Machine-learning estimates, not calculations

surrogate HSE06 predicts that Ta on Al's site next to Ti on Al's site in alpha-Al2O3 (space group R-3c) has a pair binding energy (> 0 is attractive) for (Ta_Al-Ti_Al)⁰ formed from Ta_Al⁰ + Ti_Al⁰ of 1.16 eV.

ML-HSE06 gives Li on Hf's site next to interstitial H in monoclinic HfO2 (space group P21/c) a pair binding energy (> 0 is attractive) for EF = Ev + Eg/2 of 1.64 eV.

ML-predicted HSE06 gives the Be–Sn complex (Be_C–Sn_C) in 4H-silicon carbide a pair binding energy (> 0 is attractive) for p-type limit, EF = Ev of 1.91 eV.

surrogate HSE06 gives the Nb–Zr complex (Nb_In–Zr_In) in bixbyite indium(III) oxide a pair binding energy (> 0 is attractive) for EF = Ev + Eg/2 of -0.56 eV.

ML-predicted HSE06 gives B on Ge's site next to Cd on Ge's site in diamond-cubic Ge (space group Fd-3m) a pair binding energy (> 0 is attractive) for neutral pair from neutral constituents of -0.45 eV.

ML-predicted HSE06 predicts that a Re-vacancy complex (Re_Si–V_Si) in diamond cubic silicon (space group No. 227) has a pair binding energy (> 0 is attractive) for (Re_Si-V_Si)⁻ formed from Re_Si⁺ + V_Si²⁻ of 2.86 eV.

ML-estimated HSE06 gives the P–Se complex (P_S–Se_S) in 2H-tungsten disulphide a pair binding energy (> 0 is attractive) for n-type limit, EF = Ec of -0.05 eV.

surrogate HSE06 predicts that the Mn–H complex (Mn_Zn–H_i) in wurtzite zinc(II) oxide (space group No. 186) has a pair binding energy (> 0 is attractive) for (Mn_Zn-H_i)²⁺ formed from Mn_Zn⁺ + H_i⁺ of -0.37 eV.

ML-predicted HSE06 predicts that the Ge–Sc complex (Ge_Al–Sc_La) in rhombohedral LAO (space group No. 167) has a pair binding energy (> 0 is attractive) for neutral pair from neutral constituents of 0.1 eV.

estimated HSE06 predicts that Sn at the Si position paired with the vanadium interstitial in β-silicon nitride (space group No. 176) has a pair binding energy (> 0 is attractive) for neutral pair from neutral constituents of 1.48 eV.

ML-HSE06 gives interstitial Cu next to interstitial Li in α-quartz SiO2 (space group P3221) a pair binding energy (> 0 is attractive) for p-type limit, EF = Ev of -1.48 eV.

estimated HSE06 gives Sn on Al's site next to a vacancy of N in wurtzite AlN (space group P63mc) a pair binding energy (> 0 is attractive) for (Sn_Al-V_N)⁻ formed from Sn_Al⁻ + V_N⁰ of 2.95 eV.

surrogate HSE06 predicts that the Be–Ca complex (Be_In–Ca_Ga) in CuAu-I ordered InGaAs2 (ordered alloy) has a pair binding energy (> 0 is attractive) for (Be_In-Ca_Ga)²⁻ formed from Be_In⁻ + Ca_Ga⁻ of -0.03 eV.

estimated HSE06 gives the P–Se complex (P_Ge–Se_Ge) in zinc-blende SiGe (ordered alloy) a pair binding energy (> 0 is attractive) for (P_Ge-Se_Ge)⁺ formed from P_Ge⁺ + Se_Ge⁰ of 0.31 eV.

estimated HSE06 gives the Mg–Li complex (Mg_Y–Li_i) in C-type yttria a pair binding energy (> 0 is attractive) for (Mg_Y-Li_i)⁰ formed from Mg_Y⁻ + Li_i⁺ of 0.74 eV.

surrogate HSE06 predicts that the K–As complex (K_B–As_i) in cubic boron arsenide has a pair binding energy (> 0 is attractive) for EF = Ev + Eg/2 of 1.3 eV.

ML-HSE06 gives the B–Hf complex (B_Zr–Hf_Zr) in zircon-type ZrSiO4 a pair binding energy (> 0 is attractive) for EF = Ev + Eg/2 of 0.14 eV.

ML-estimated HSE06 predicts that As on In's site next to Ge on In's site in zinc-blende InP (space group F-43m) has a pair binding energy (> 0 is attractive) for (As_In-Ge_In)²⁺ formed from As_In⁺ + Ge_In⁺ of -0.22 eV.

estimated HSE06 predicts that Ga on As's site next to W on Ga's site in zinc-blende GaAs (space group F-43m) has a pair binding energy (> 0 is attractive) for neutral pair from neutral constituents of 2.37 eV.

ML-estimated HSE06 gives the Te–O complex (Te_O–O_i) in monoclinic zirconium dioxide a pair binding energy (> 0 is attractive) for (Te_O-O_i)⁰ formed from Te_O⁰ + O_i⁰ of 1.55 eV.

surrogate HSE06 gives the Ge–La complex (Ge_Ga–La_Ga) in wurtzite gallium(III) nitride a pair binding energy (> 0 is attractive) for (Ge_Ga-La_Ga)⁺ formed from Ge_Ga⁺ + La_Ga⁰ of 0.11 eV.

surrogate HSE06 predicts that the Al–P complex (Al_Zn–P_Ga) in IGZO (InGaZnO4) (space group No. 10) (ordered alloy) has a pair binding energy (> 0 is attractive) for (Al_Zn-P_Ga)⁺ formed from Al_Zn⁺ + P_Ga⁰ of 0.12 eV.

ML-predicted HSE06 predicts that a vacancy of N next to interstitial Cl in BN (space group F-43m) has a pair binding energy (> 0 is attractive) for (V_N-Cl_i)²⁺ formed from V_N⁺ + Cl_i⁺ of 2.13 eV.

estimated HSE06 predicts that interstitial K next to interstitial Mn in cubic Sc2O3 (space group Ia-3) has a pair binding energy (> 0 is attractive) for (K_i-Mn_i)⁰ formed from K_i⁺ + Mn_i⁻ of 0.57 eV.

estimated HSE06 predicts that the As–vacancy complex (As_Ti–V_O) in rutile titania has a pair binding energy (> 0 is attractive) for Fermi level at the host's own trapped hole's level of 0.26 eV.

estimated HSE06 gives the C–N complex (C_P–N_i) in cubic gallium(III) phosphide a pair binding energy (> 0 is attractive) for (C_P-N_i)⁻ formed from C_P⁻ + N_i⁰ of 0.62 eV.

ML-estimated HSE06 gives Ge on Zr's site next to interstitial Co in HfZrO4 (space group Pc) (an ordered alloy) a pair binding energy (> 0 is attractive) for (Ge_Zr-Co_i)⁻ formed from Ge_Zr²⁻ + Co_i⁺ of 0.91 eV.

estimated HSE06 gives Ga on As's site next to a vacancy of Al in zinc-blende AlAs (space group F-43m) a pair binding energy (> 0 is attractive) for neutral pair from neutral constituents of 1.75 eV.

estimated HSE06 predicts that the W–Li complex (W_Sn–Li_i) in tetragonal stannous oxide has a pair binding energy (> 0 is attractive) for (W_Sn-Li_i)³⁺ formed from W_Sn²⁺ + Li_i⁺ of -0.4 eV.

estimated HSE06 gives the As–Ga complex (As_Ti–Ga_Sr) in antiferrodistortive STO a pair binding energy (> 0 is attractive) for (As_Ti-Ga_Sr)⁰ formed from As_Ti⁻ + Ga_Sr⁺ of 0.24 eV.